Crystal, Space group, Functional, Result
Mg3(BO3)(OH)2F, Pm, ML-r2SCAN+rVV10 shifted to the HSE06 gap, efficiency of an ideal solar cell 0.5 μm thick by direct absorption 0 %
Ni2PtTi3, #10, ML-r²SCAN, Young's modulus 170 GPa